These calculated values have been blurred a little, so none is exact.

The segregation energy (from the interior of In0.5Ga0.5As) for Zn_Al, Zn_Ga or Zn_In at the In0.5Al0.5As/In0.5Ga0.5As(001) interface (1.44×10¹⁴ atoms/cm²), according to approximate HSE06, is 0.03 eV.
Our approximate HSE06 estimate of the binding energy (positive if they attract) (v_O(+2) + v_Ti(-1) → v_O–v_Ti(+1)) for a vacancy of O next to a vacancy of Ti in tetragonal SrTiO3 (I4/mcm) (remark: sensitive to the host's soft mode; the perfect host can distort, which the reference lacks; the host may rearrange around v_O–v_Ti(+1); the host may rearrange around v_Ti(-1); v_Ti can rearrange into a lower defect) is 1.55 eV.
Note that the approximate r²SCAN partition energy (inside Ge less inside Si) for the Ge/Si(110) heterojunction with Br incorporated interstitially at the interface (1.59×10¹⁴ atoms/cm²) (remark: another sort of site lies lower) is about -0.26 eV.
Modelling Sn in place of Ge at the interface of GaAs on Ge(110) (1.46×10¹⁴ per cm²) with approximate HSE06, one finds that the shift of the band offsets (GaAs less Ge) is about 0.0 eV.
We report the approximate r2SCAN with HSE06 band edges electron barrier for YRh on c-BN(110) (remark: this method failed its lab check) as 2.73 eV.
Going by approximate HSE06, the binding energy (positive if they attract) (between neutral defects) for Y on Hf's site next to Y on Hf's site in HfO2 (Pca21) should be about 0.75 eV.
The hole barrier for OsB2 on β-Ga2O3(100) (remark: this method failed its lab check), according to approximate r2SCAN with HSE06 band edges, is 4.34 eV.
For a Σ5(210) copper grain boundary with carbon segregated to interstitial site 2 in a 2-fold supercell, approximate r2SCAN (Ansatz, on a learned potential's structure, coarse mesh) gives the segregation energy per defect as about -0.71 eV.
The approximate r2SCAN+rVV10 with HSE06 band edges prediction for the valence offset (film less substrate) of a Sb2Se3(100)/Ca3Ti2O7(100) junction is about 0.48 eV.
The approximate r2SCAN+rVV10 data give the work of separation for HfS2(0001) on CdZnTe2(112) [zincblende (110)] as about 0.07 J/m².
For reference, the approximate HSE06 binding energy (positive if they attract) (between neutral defects) for the As-vacancy pair (As_{Ga}–V_{Ga}) in zinc-blende GaAs (No. 216) (remark: As_Ga–v_Ga can rearrange into a lower defect; v_Ga can rearrange into a lower defect) is about 2.30 eV.
At the approximate r2SCAN (VASP, unrelaxed) level, the segregation energy from the bulk for As substituting for Ge in the amorphous Ti0.50(Si,Ge)0.50 contact film on Si0.5Ge0.5 (site 17 with 5 Ti, 1 Ge and 3 Si neighbors, wide sample 3) is about -1.11 eV.
Within approximate r²SCAN, the migration barrier (in all three dimensions) for migration of the Sn interstitial in 3C-SiC (No. 216, q=+2) (remark: The final single points moved r2SCAN's barrier by +0.29 eV, so it depends on the k-points, or on which electronic state a run finds; In r2SCAN another form that isn't compact lies up to 0.3 eV below the one that the barrier counts from; At the lowest form or the saddle a carrier is only weakly bound, and spreads over much of the supercell; At the highest saddle the closed shell isn't the lowest electronic state) comes to 4.7 eV.
Method: approximate HSE06; property: binding energy (positive if they attract) (between neutral defects); structure: the Zn-Cu pair (Zn_{Si}–Cu_{i}) in diamond cubic Si; value: 1.66 eV.
The approximate r2SCAN+rVV10 with HSE06 band edges data give the electron barrier from the lower sheet into the upper for an YOBr/CF heterobilayer as about 2.2 eV.
With approximate r²SCAN, the segregation energy at the deepest site for the Pd(Zn) alloy at 900 K is -0.13 eV.
